Approximate values from a learned model (not simulated directly)

Ba2MgIr3Sn4 [P-4m2]; ML-r2SCAN meta-GGA; mean imaginary part of the interband dielectric function from 800 to 2500 nm 34.0
Ti3C2In [P63/mmc]; ML-r2SCAN meta-GGA; mean imaginary part of the interband dielectric function from 800 to 2500 nm 27.3
Ca15In3Cu2Ir3 [R3m]; ML-r2SCAN meta-GGA; mean imaginary part of the interband dielectric function from 800 to 2500 nm 35.0
BaLaMg6 [Amm2]; ML-r2SCAN meta-GGA; mean imaginary part of the interband dielectric function from 800 to 2500 nm 45.6
SrPdGa [Pmmm]; ML-r2SCAN meta-GGA; mean imaginary part of the interband dielectric function from 800 to 2500 nm 26.6
Sr2PdAl3 [P63/mmc]; ML-r2SCAN meta-GGA; mean imaginary part of the interband dielectric function from 800 to 2500 nm 31.6
BaAgCaGa2 [Imm2]; ML-r2SCAN meta-GGA; mean imaginary part of the interband dielectric function from 800 to 2500 nm 25.0
La3MgP5 [P63/mcm]; ML-r2SCAN meta-GGA; mean imaginary part of the interband dielectric function from 800 to 2500 nm 8.0